# Approximate values from a learned model for possibly hypothetical materials

ML-r²SCAN run on amorphous SiO2/HfO2 with an oxide layer of 75% Y and 25% Ga (remark: a learned potential made the glass; this method failed a lab check; the HfO2 is largely crystalline) finished: gate threshold voltage shift = -0.295 V
ML-r²SCAN run on a-SiO2/(Ce,Gd)Ox/a-HfO2 (interlayer with Ce:Gd = 50:50 and 10.9×10¹⁴ cations cm⁻²) (remark: a learned potential made the glass; this method failed a lab check; the HfO2 is largely crystalline) finished: gate threshold voltage shift = -0.475 V
ML-r²SCAN run on amorphous SiO2/HfO2 gate stack with 50% V–50% Ho oxide dipole layer (remark: a learned potential made the glass; this method failed a lab check; the HfO2 is largely crystalline) finished: gate threshold voltage shift = -0.196 V
ML-r²SCAN run on amorphous SiO2/HfO2 gate stack with 50% In–50% Ta oxide dipole layer (remark: a learned potential made the glass; this method failed a lab check; the HfO2 is largely crystalline) finished: gate threshold voltage shift = -0.124 V